Estimated by a model fitted to DFT

formula	theory	remark	work of separation [J/m²]
Ca4P2O (001) covered by Ti3B4 (001)	surrogate r2SCAN+rVV10	this method failed a lab check: work of separation	1.16
Sc (0001)/O-terminated delafossite-type PdCoO2 (0001) interface	surrogate r2SCAN+rVV10	this method has passed no lab check, and failed one on pairs that react	6.62
Pm-3m ZrRh3(111) on Cmcm Al2TiO5(010)	surrogate r2SCAN+rVV10	this method failed a lab check: work of separation	1.55
La (111)/rutile-type ZnF2 (110) interface	surrogate r2SCAN+rVV10	this method failed a lab check: a work of adhesion's change between two substrates	2.15
CaBr2 (100) covered by SiC (100) [F-43m]	surrogate r2SCAN+rVV10	-	1.52
Co2MnAl (111) covered by TaTe4 (100)	surrogate r2SCAN+rVV10	-	2.22
BaS (100) covered by hexagonal NbN (10-10)	surrogate r2SCAN+rVV10	this method failed a lab check: work of separation	0.65
P63/mmc Zr(0001) on Pnma Cr3C2(101)	surrogate r2SCAN+rVV10	-	4.83
Sr2TiO4 (001) covered by NiSb (10-11)	surrogate r2SCAN+rVV10	this method failed a lab check: work of separation	1.15
LaCuOS (001) covered by LaRu2 (100)	surrogate r2SCAN+rVV10	this method failed a lab check: work of separation	3.05
Pm-3m PaIr3(111) on P-6m2 NbN(10-10)	surrogate r2SCAN+rVV10	-	2.85
ScPd3 (110) covered by Mo (100)	surrogate r2SCAN+rVV10	-	4.05
cubic GeTe (100) covered by AlInP2 (100) [zincblende (110)]	surrogate r2SCAN+rVV10	-	0.66
rhombohedral MoS2 (0001) covered by NbIr3 (111)	surrogate r2SCAN+rVV10	this method failed a lab check: work of separation	1.66
Pm-3m MgAg(111) on R-3m BaNiF6(11-20)	surrogate r2SCAN+rVV10	this method failed a lab check: work of separation	4.24
BeSe (100) covered by Mo3Ge (100)	surrogate r2SCAN+rVV10	this method failed a lab check: work of separation	2.21
Tl (10-11) covered by Ru (0001)	surrogate r2SCAN+rVV10	-	2.35
SiC (110) [F-43m] covered by Hf (10-10)	surrogate r2SCAN+rVV10	this method failed a lab check: work of separation	4.51
CrSi2 (10-10) covered by AgAlTe2 (101)	surrogate r2SCAN+rVV10	-	1.47
Se (10-10) covered by AlF3 (0001)	surrogate r2SCAN+rVV10	-	0.2
NiMnSb (111) covered by Ag (100)	surrogate r2SCAN+rVV10	-	2.27
Sr (001)/SiO2 (111) (α-cristobalite type) interface	surrogate r2SCAN+rVV10	this method failed a lab check: a work of adhesion's change between two substrates	1.43
AgInO2 (01-12) covered by Y2Ge2O7 (001)	surrogate r2SCAN+rVV10	-	1.13
Pm-3m ThTe(110) on I4/mmm La2BiO2(103)	surrogate r2SCAN+rVV10	-	1.25
RbAu (110) covered by Li2Te (111)	surrogate r2SCAN+rVV10	-	0.44
MgMoN2 (10-10) covered by Ba2BiSbO6 (10-11)	surrogate r2SCAN+rVV10	-	1.72
Hf2Te (001) covered by LaMg3 (110)	surrogate r2SCAN+rVV10	-	1.41
F-43m ZnS(110) on Pbca PdS2(001)	surrogate r2SCAN+rVV10	-	0.32
Nb5Te4 (110) covered by Sn (100)	surrogate r2SCAN+rVV10	-	0.69
F-43m BP(110) on Pnma SnS(100)	surrogate r2SCAN+rVV10	-	0.45
I4/mcm V5Si3(110) on P63/mmc Ru(0001)	surrogate r2SCAN+rVV10	-	5.68
BaPd (010) covered by Mo2N (001)	surrogate r2SCAN+rVV10	-	1.21